{"compound": "SrLaMnN₄", "space_group": "P2₁/m", "method": "ML-r2SCAN shifted to the HSE06 gap", "direct optical absorption onset E_onset at 1 μm⁻¹ [eV]": 2.37}
{"compound": "BaCa₃(PrO₃)₄", "space_group": "R32", "method": "ML-r2SCAN shifted to the HSE06 gap", "direct optical absorption onset E_onset at 1 μm⁻¹ [eV]": 4.00}
{"compound": "K3Cu2NiF9", "space_group": "P-3m1", "method": "ML-r2SCAN+U shifted to the HSE06 gap", "direct optical absorption onset E_onset at 1 μm⁻¹ [eV]": 3.19}
{"compound": "Rb₂ZnPo₂", "space_group": "Ibam", "method": "ML-r2SCAN+rVV10 shifted to the HSE06 gap", "direct optical absorption onset E_onset at 1 μm⁻¹ [eV]": 2.13}
{"compound": "Tl2SnP2S6", "space_group": "P-3", "method": "ML-r2SCAN+rVV10 shifted to the HSE06 gap", "direct optical absorption onset E_onset at 1 μm⁻¹ [eV]": 2.29}
{"compound": "AgAl₂Te₃Cl", "space_group": "Cm", "method": "ML-r2SCAN+rVV10 shifted to the HSE06 gap", "direct optical absorption onset E_onset at 1 μm⁻¹ [eV]": 2.72}
{"compound": "Ge₄Te₄SeS₃", "space_group": "Cm", "method": "ML-r2SCAN+rVV10 shifted to the HSE06 gap", "direct optical absorption onset E_onset at 1 μm⁻¹ [eV]": 1.67}
{"compound": "Ca2Y2Se5", "space_group": "P-3m1", "method": "ML-r2SCAN+rVV10 shifted to the HSE06 gap", "direct optical absorption onset E_onset at 1 μm⁻¹ [eV]": 3.34}